1. HfSiO4(100) with a Cu(001) overlayer: ML-r2SCAN+rVV10 with HSE06 band edges electron injection barrier 2.5 eV
2. cubic GaAs(110)/tetragonal CuBSe2(110) stack, fit 2: ML-r2SCAN+rVV10 (remark: this method failed a lab check) ideal work of separation 0.8 J/m²
3. Co3Ag/a-HfO2: ML-r²SCAN (remark: a learned potential made the glass) unrelaxed work of adhesion 0.8 J/m²
4. KHgNO3Br2 [P6_3/mmc]: ML-r²SCAN electron effective mass 1.1 m_e
5. face-centered cubic Pt, dilute limit of Fe doping: ML-r²SCAN dissolution energy from the elemental solute -1.4 eV
6. In0.0625Ga0.9375As0.125Sb0.875/In0.8125Al0.0625Ga0.125As heterojunction, pseudomorphic on GaSb(001): ML-HSE06 with spin–orbit coupling (remark: this method failed a lab check) band offset VBM(first layer) − VBM(second layer) 0.5 eV
7. Sb2S3O12 [P2_1/c], Cr atom occupying a Sb lattice site: ML-r2SCAN with HSE06 band edges (remark: further charges may be stable) (-1/0) defect level above the top of the valence band 3.4 eV
8. amorphous Zr52B13Si19Al16: ML-r²SCAN (remark: a learned potential made the glass; the modulus is about 15% above a fully relaxed glass's) modulus of elasticity 128 GPa
9. La [P6_3/mmc], dilute limit of Sn doping: ML-r²SCAN dissolution energy from the elemental solute -1.8 eV
10. Cd2Al4AcNaSe10 [R-3m], temperature: 300: ML-r2SCAN+rVV10 direction-averaged phonon thermal conductivity of the isotopically pure crystal at room temperature from the Boltzmann transport equation with r2SCAN 1.5 W/(m K)
11. (0001) SnCd3Te4 surface [R3m]: ML-r2SCAN+rVV10 surface formation energy 0.3 J/m²
12. β-Al1.5In0.5O3/β-In0.5Ga1.5O3 on β-Al1.25In0.5Ga0.25O3(001): an ML model of a dielectric-dependent hybrid with spin–orbit coupling (remark: this method failed a lab check) band offset VBM(first layer) − VBM(second layer) -0.4 eV
13. Cd4OS3 [Pmn2_1], C atom occupying an O lattice site: ML-r2SCAN with HSE06 band edges (remark: further charges may be stable) (0/+1) defect level above the top of the valence band 1.3 eV
14. a-W–Y–Zn–O (20.2 at.% W, 5.4 at.% Y, 2.8 at.% Zn and 71.6 at.% O): ML-r2SCAN+rVV10 (remark: a learned potential made the glass) modulus of elasticity 44 GPa
15. Pd3Fe/a-Al2O3, with 7 interfacial O atoms per nm²: ML-r²SCAN (remark: a learned potential made the glass) unrelaxed work of adhesion 2.1 J/m²
16. GaAgSe2 [I-42d]: ML-r2SCANh ε(0) 10